According to an ML model of a dielectric-dependent hybrid + SOC, the junction between β-Al$_{0.75}$In$_{0.5}$Ga$_{0.75}$O$_3$ and β-Ga$_2$O$_3$, coherently strained to (001)-oriented β-Al$_{1.25}$In$_{0.25}$Ga$_{0.5}$O$_3$ (remark: this method failed a lab check) has a conduction band lineup (second layer measured from the first layer) of 0.0 eV.
According to an ML model of a dielectric-dependent hybrid + SOC, the junction between β-AlIn$_{0.25}$Ga$_{0.75}$O$_3$ and β-AlIn$_{0.5}$Ga$_{0.5}$O$_3$, coherently strained to (010)-oriented β-Ga$_2$O$_3$ (remark: this method failed a lab check) has a conduction band lineup (second layer measured from the first layer) of -0.6 eV.
At the ML model of a dielectric-dependent hybrid + SOC level, β-Al0.25Ga1.75O3/β-Ga2O3 on β-AlIn0.5Ga0.5O3(010) (remark: this method failed a lab check) shows a conduction band lineup (second layer measured from the first layer) of -0.2 eV.
According to an ML model of a dielectric-dependent hybrid + SOC, the junction between AgNbO$_3$ and La$_{0.5}$Bi$_{0.5}$InO$_3$, coherently strained to (001)-oriented LSAT (remark: this method failed a lab check) has a conduction band lineup (second layer measured from the first layer) of 1.8 eV.